Rough figures, taken from calculations and perturbed at random

With approximate r2SCAN, we obtain for Brᵢ diffusion in β-silicon nitride (singly negative) an E_mig along [0 0 1] of 0.34 eV.

With approximate r2SCAN, we obtain for Kᵢ diffusion in diamond-cubic carbon (singly positive) a 3D migration energy barrier E_m of 2.16 eV.

Calculations on diffusion of Ti-site Hf via Ti vacancies in rutile titania (net charge -4) with approximate HSE06 yield an E_mig along [0 0 1] of 2.44 eV.

Calculations on Znᵢ diffusion in θ-aluminum oxide (net charge 0) with approximate r2SCAN yield an E_mig along [0 1 0] of 0.42 eV.